Machine-learning estimates, not calculations

Crystal  Space group  Case  Functional  Remark  Result
4H-carborundum  P63mc  beryllium-platinum pair (BeC–PtSi)  estimated HSE06  shallow levels aren't counted  transition level above valence band (+1/0) 0.45 eV
wurtzite beryllium monoxide  -  migration of the S_O–V_O pair, q=+2  ML-predicted r2SCAN  -  migration barrier 2.9 eV
zinc-blende SiGe  F-43m  P on Ge's site next to interstitial N, an ordered alloy  ML-predicted HSE06  -  binding energy (positive if they attract) (between neutral defects) 1.45 eV
diamond-cubic Ge  Fd-3m  Ga on Ge's site next to interstitial Be  ML-HSE06  -  binding energy (positive if they attract) (between neutral defects) 0.89 eV
monoclinic ZrO2  P21/c  W on Zr's site next to interstitial N  ML-HSE06  shallow levels aren't counted  transition level above valence band (+1/0) 2.95 eV
gallium monoarsenide (GaAs)  -  cobalt-lithium pair (Co_i–Li_i)  ML-HSE06  -  binding energy (positive if they attract) (Fermi level at mid-gap) -0.23 eV
beta-gallia  C2/m  iron-yttrium pair (FeGa–YGa)  ML-HSE06  -  binding energy (positive if they attract) (Fermi level at mid-gap) 0.06 eV
zinc-blende InP  F-43m  As on In's site next to interstitial C  ML-predicted HSE06  -  binding energy (positive if they attract) (Fermi level at mid-gap) 1.29 eV